* Pb(111)–YAlO₃(001) (orthorhombic perovskite type) interface: ML-r2SCAN+rVV10 (remark: this method failed a lab check) work of separation 0.57 J m-2
* Mo(110)–NiGe(210) (MnP type) interface: ML-r2SCAN+rVV10 (remark: this method failed a lab check) work of separation 3.52 J m-2
* Ga(010) on BaO(110) (rock salt structure): ML-r2SCAN+rVV10 (remark: this method failed a lab check) work of separation 1.30 J m-2
* Ir(001)–MoN(101̄0) (δ-MoN type) interface: ML-r2SCAN+rVV10 (remark: this method failed a lab check) work of separation 3.96 J m-2